| formula | symmetry | system | theory | remark | result |
|---|---|---|---|---|---|
| Hf4TiRh3 | Pmmm | - | ML-r²SCAN | - | predicted band gap 0.00 eV |
| Cd4Te3Se | Pmn21 | - | ML-r²SCAN | - | electronic permittivity 7.10 |
| non-crystalline Fe48B18Hf29Cr5 | - | - | ML-r²SCAN | a learned potential made the glass | density 10.34 g/cm³ |
| BeGaAsS | P2221 | (201) surface | ML-r2SCAN+rVV10 | - | surface energy 0.85 J/m² |
| Sc2(CO3)3 | P4mm | - | ML-r2SCAN, quasi-harmonic to first order | - | mean linear thermal expansion at 300 K by r2SCAN 5.4 10⁻⁶/K |
| ReErOsCo6 | Amm2 | - | ML-r²SCAN | - | shear modulus 78 GPa |
| Si0.63B0.31Nb0.06O0.594N0.854 glass | - | - | ML-r²SCAN | a learned potential made the glass | static dielectric constant 6.74 |
| Sc2Se3(001) [Fddd]/InSb(110) [F-43m] | - | - | ML-r2SCAN+rVV10 | this method failed a lab check | work of separation 0.40 J/m² |